Surrogate-model predictions

1. cubic SrMg(111)/A-type Nd<sub>2</sub>O<sub>3</sub>(0001): estimated r2SCAN+rVV10 (remark: this method failed a lab check: work of separation) interface separation energy 1 J m⁻²
2. Pa-3 MgTe2(100) on Fm-3m SrO(100): estimated r2SCAN+rVV10 interface separation energy 0.4 J m⁻²
3. monoclinic Ni<sub>3</sub>Sn<sub>4</sub>(100)/4H-CdBr<sub>2</sub>(0001) [4H polytype]: estimated r2SCAN+rVV10 (remark: this method failed a lab check: work of separation) interface separation energy 0.6 J m⁻²
4. β-TeO<sub>3</sub>(01-12)/tetragonal Ba<sub>2</sub>HfS<sub>4</sub>(001): estimated r2SCAN+rVV10 interface separation energy 1.9 J m⁻²
5. Fd-3m YIr2(111) on Pnma GdAlO3(110): estimated r2SCAN+rVV10 (remark: this method failed a lab check: work of separation) interface separation energy 2.2 J m⁻²
6. rutile IrO<sub>2</sub>(100)/cubic Ar(111): estimated r2SCAN+rVV10 (remark: this method failed a lab check: work of separation) interface separation energy 0.2 J m⁻²
7. fcc Al(111)/orthorhombic SrCaSi(100): estimated r2SCAN+rVV10 (remark: this method failed a lab check: work of separation) interface separation energy 1.1 J m⁻²
8. tetragonal TiAl(001)/MAX-phase Ti<sub>2</sub>GaN(10-10): estimated r2SCAN+rVV10 interface separation energy 2.7 J m⁻²
9. Pm-3m HfRu(100) on Fm-3m NaBr(100): estimated r2SCAN+rVV10 (remark: this method failed a lab check: work of separation) interface separation energy 0.8 J m⁻²
10. rutile IrO<sub>2</sub>(100)/orthorhombic BaSiO<sub>3</sub>(001): estimated r2SCAN+rVV10 (remark: this method failed a lab check: work of separation) interface separation energy 1.3 J m⁻²
11. hexagonal Ta<sub>3</sub>AlC<sub>2</sub>(0001)/cubic SrSe(100): estimated r2SCAN+rVV10 (remark: this method failed a lab check: work of separation) interface separation energy 1.2 J m⁻²
12. hexagonal Pd<sub>2</sub>Ge(10-10)/rhombohedral NiS(10-11): estimated r2SCAN+rVV10 interface separation energy 1.9 J m⁻²